ML-r²SCAN gives amorphous As45Ge20Te35 (remark: a learned potential made the glass) a static dielectric constant of 20.0.
ML-r²SCAN gives LaZr4SiNiIr5 in P4/nmm a plasma frequency of 3.12 eV.
ML-r2SCAN on a learned potential's paths gives vacancy-mediated Be self-diffusion in Be2Sn2AsP3 in C2, #5 (ion charge: 2, path: the easiest) a migration barrier of 2.11 eV.
ML-r²SCAN predicts that ZrRuSi on BeTe(001) has an interface energy of 0.84 J/m².
ML-r2SCAN+rVV10 with HSE06 band edges gives Li substituting for Zn (Li_Zn) in Zn11Te8Se2S in P1, #1 (remark: further charges may be stable) a transition level above valence band (0/-1) of 0.05 eV.
ML-r2SCAN with HSE06 band edges predicts that SiGe(001) contacted by YCu2 (remark: this method failed a lab check) has an electron barrier of 0.33 eV.
an ML model of a dielectric-dependent hybrid + spin-orbit coupling predicts that the β-AlGa0.75In0.25O3/β-In0.5Al0.5GaO3 interface, coherently strained to (001)-oriented β-Ga2O3 (remark: this method failed a lab check) has a hole barrier from the first layer into the second of -0.36 eV.
ML-r2SCAN+rVV10 predicts that TaPtTe5 in Cmcm, #63 has a predicted band gap of 0.00 eV.